Output of a DFT surrogate for possibly hypothetical materials (not simulated directly):

Compound & Symmetry & System & Theory & Remark & Midgap formation energy [eV] \\
\hline
Ca3VN3 & No. 63 & P atom occupying a N lattice site, Δμ at the growth limit of lowest defect ΔHf & ML-r2SCAN with HSE06 band edges & further charges may be stable & 1.78 \\